Surrogate-model predictions

Pnma LaGaO3(001) on Pnma SrSnO3(001) by surrogate r²SCAN+rVV10 -> interfacial work of separation 3.04 J/m²
F-43m AlSb(100) on Fm-3m CoO(100) by surrogate r²SCAN+rVV10 -> interfacial work of separation 1.33 J/m²
In(110) [I4/mmm]/SrY2O4(001) [Pnma] interface by surrogate r²SCAN+rVV10 (remark: this method failed a lab check: work of separation) -> interfacial work of separation 0.92 J/m²
P63/mmc Ti2AlC(0001) on Fd-3m ScNi2(111) by surrogate r²SCAN+rVV10 -> interfacial work of separation 4.61 J/m²
InF3(01-12) [R-3c]/NaNO3(10-11) [R-3c] interface by surrogate r²SCAN+rVV10 -> interfacial work of separation 0.74 J/m²
GeSe(100) [Pnma]/BaSi2O5(100) [Pnma] interface by surrogate r²SCAN+rVV10 -> interfacial work of separation 0.38 J/m²
Fd-3m LiZn(110) on P-3m1 Ta2C(01-11) by surrogate r²SCAN+rVV10 -> interfacial work of separation 2.48 J/m²
Fm-3m Ag(111) on C2/c Cu6Sn5(100) by surrogate r²SCAN+rVV10 -> interfacial work of separation 1.75 J/m²
R-3m SrZrN2(10-14) on Pmc21 InGaN2(010) [wurtzite (10-10)] by surrogate r²SCAN+rVV10 -> interfacial work of separation 1.39 J/m²
Pm(0001) [P63/mmc]/HfO2(101) [P42/nmc] interface by surrogate r²SCAN+rVV10 (remark: this method failed a lab check: work of separation) -> interfacial work of separation 1.9 J/m²
CaAg(010) [Cmcm]/BaCu2Se2(001) [Pnma] interface by surrogate r²SCAN+rVV10 (remark: this method failed a lab check: work of separation) -> interfacial work of separation 1.87 J/m²
Pt6Si5(001) [P21/m]/Cu2GeTe3(101) [Imm2] interface by surrogate r²SCAN+rVV10 -> interfacial work of separation 1.78 J/m²